Estimates from a network trained on simulations for materials that may not exist

formula  space group  system  theory  remark  result
SrNiO2 (110)  C2/m, no. 12  from the bulk band edges  ML-DFT-HSE06  -  IP 4.00 eV
Cu2SnS3  Cc, no. 9  Al_{Sn} center  ML-DD-RSH-CAM  further charges may be stable  ε(0/-1) − Ev 0.21 eV
Mg3IrPd  Cmcm  -  ML-DFT-r2SCAN  -  bulk modulus 98 GPa
Sr8TiIn4Ag3  R3, no. 146  -  ML-DFT-r2SCAN  -  plasma energy ħω_p 1.40 eV
GdSc3O6  Pbca  F on O's site  ML-r²SCAN with HSE06 band edges  further charges may be stable  ε(+1/0) − Ev 5.03 eV
Hf4TaCr4Ir  P-3m1  -  ML-DFT-r2SCAN  -  modulus of rigidity 76 GPa
Zn2TeS  P41212  -  ML-r²SCAN+rVV10  -  hole mass 0.68 m_e
Ga2SSe2  I41md, no. 109  V_{S} center  ML-r²SCAN+rVV10 with HSE06 band edges  further charges may be stable  ε(0/-1) − Ev 2.07 eV